Surrogate-model predictions

Calculations on substitutional Zn on the Si site directly beside one Mn atom in an interstitial position in diamond cubic Si in Fd-3m with estimated HSE06 yield a stabilization energy of the pair in Zn_Si(-1) + Mn_i(+1) → Zn_Si–Mn_i(0) of 2.01 eV.